The following values are all machine-learning estimates of the named functional's results, rather than calculations or measurements. Some random noise has been added.

For Sb(0001) on LaPO4(010) (monazite structure) with 11.6 atoms of H per square nanometre where the two meet (remark: this method failed a lab check: a work of adhesion's change between two substrates), the ML-predicted r2SCAN+rVV10 relaxed separation energy per unit area is 0.54 J/m2.
Question: For Ru(0001) on Nb2O5(111) (B-type pentoxide structure) with an amount of N equivalent to 3/4 ML trapped beneath the film (remark: not checked against measurements), what is the work of separation (relaxed, with the impurity staying on whichever surface gives the lower energy) in ML-predicted r2SCAN? Answer: about 0.1 J/m².
The ML-predicted r2SCAN value of the relaxed work of adhesion for Au(001) on rutile-type ZnF2(110) with a sheet density of 1.1e15 B atoms per cm² trapped beneath the film (remark: not checked against measurements) is about 0.50 J/m².
According to ML-predicted r2SCAN, the work of separation for Pt3Sn(111) on MgF2(101) (rutile structure) with Cr at a coverage of 0.19 ML between them (remark: not checked against measurements) equals 0.53 J/m2.
For Ag(111)/Ti2N(101) (anti-rutile structure) with 9.7 Cl atoms per square nanometre between film and substrate (remark: not checked against measurements), the relaxed work of separation expected from ML-predicted r2SCAN is about 0.5 J/m2.
For Ir(111)/B-type pentoxide-type Nb2O5(110) with 0.25 ML of B between film and substrate (remark: this method failed a lab check: a work of adhesion's change between two substrates), we find the ML-predicted r2SCAN+rVV10 interfacial work of separation to be about 1.9 J/m2.
